Estimates, from a fitted model

For each compound: ML-estimated Debye temperature [K]; ML-estimated volume per atom [Å³]; ML-estimated shear modulus μ [gigapascals]; ML-estimated polycrystalline bulk modulus [GPa]; ML-estimated formation enthalpy per atom [eV atom⁻¹]
HoTe$_{13}$: 157 33 15 27.1 -0.21
LaMn$_{0.8835}$Cr$_{0.0465}$As$_2$: 266 22 37 68 -1.05
Ba3Na4As4: 233 29 22 33.9 -0.93
LaCu$_{0.37}$Au$_{0.63}$Sn$_2$: 223 25 30 75 -0.68
La$_2$HfB$_4$: 426 15.6 80 112 -0.64
Ir0.819Cr0.091Se2: 241 19.3 47 112 -0.42
Zn$_2$CaP$_2$O$_8$: 408 13.1 29 62 -2.64
CaNi2Bi2: 177 21 20 70 -0.34
Cu$_3$LaP: 303 16.4 46 96 -0.59
Mg$_3$Se$_{0.01}$Bi$_{1.99}$: 172 28 14 38.6 -0.32
Ni$_{0.2}$Au$_{0.8}$SbS: 194 22 21 53 -0.19
Rh$_{20}$Os$_2$Pd: 442 13.8 140 265 0.02
Ga$_4$Pt$_4$Hf$_3$: 253 16.6 65 183 -0.95
Sn$_3$Eu$_5$: 186 33 23 34.9 -0.82
ZrAs$_{0.83}$P$_{0.75}$Se$_{0.39}$: 390 18.7 67 119 -1.14
Ce$_{0.68}$Y$_{0.32}$: 147 34 14 24.6 -0.07
TlSb$_2$: 133 30 14 32.7 -0.03
Ag$_2$Cr$_2$MgO$_8$: 330 13.3 26 62 -1.58
Sn$_3$Al$_4$ZrO$_{11}$: 408 14.3 43 71 -2.77
BRu$_2$Si$_2$: 515 12.0 120 232 -0.48
SnAg$_2$SrSe$_4$: 164 27 14 36.7 -0.78
CMnPtAl: 352 12.2 78 177 -0.41
Pt0.99Au0.01: 238 15.1 64 288 0.03
Al$_9$SrN$_2$: 476 16.6 54 86 -0.38